Rough figures, taken from calculations and perturbed at random

approximate HSE06 predicts that B on the Si sublattice in the first coordination shell of S on the C sublattice in 4H-SiC has a binding energy, neutral complex from neutral partners of 3.9 eV.